Surrogate-model predictions

Compound; Symmetry; System; Theory; Remark; Energy of the -4/-6 transition above the valence band top [eV]
monoclinic ZrO2; P21/c; vacancy left by a missing Zr atom immediately neighbouring the V_Zr defect; ML-HSE06; shallow levels aren't counted; 2.71